Machine-learning estimates, not calculations

At the ML-predicted HSE06 level, S on O's site next to a vacancy of In in bixbyite In2O3 (remark: shallow levels aren't counted) shows a thermodynamic charge transition level (+3/+2) from the valence band of 1.68 eV.
At the ML-predicted HSE06 level, an interstitial Si atom and an extra Li atom between lattice sites side by side in silicon (remark: shallow levels aren't counted) shows a ε(+1/0) referenced to the valence band edge of 0.6 eV.